Surrogate-model predictions

Cu (111) on Y₂SiO₅ (001) | ML-predicted r²SCAN+rVV10 (remark: this method failed a lab check: a work of adhesion's change between two substrates) | work of separation: 0.9 J/m²
CuAu₃ (100) on top of PdCu₃ (100) | ML-predicted r²SCAN+rVV10 | work of separation: 3.26 J/m²
BaF₂ (111) on top of RbTbSe₂ (0001) | ML-predicted r²SCAN+rVV10 | work of separation: 0.2 J/m²
I-42m Cu2ZnSiTe4(001) on P3121 Te(10-10) | ML-predicted r²SCAN+rVV10 | work of separation: 0.4 J/m²
CoSi (100) on top of Ag (100) | ML-predicted r²SCAN+rVV10 | work of separation: 2.24 J/m²
Ti (101̄1) on top of V (110) | ML-predicted r²SCAN+rVV10 | work of separation: 4.55 J/m²
La (111) on C49-structured TiSi₂ (001) | ML-predicted r²SCAN+rVV10 (remark: this method has passed no lab check, and failed one on pairs that react) | work of separation: 2.61 J/m²
Ti (0001) on top of K₂Pt (111) | ML-predicted r²SCAN+rVV10 (remark: this method failed a lab check: work of separation) | work of separation: 2.15 J/m²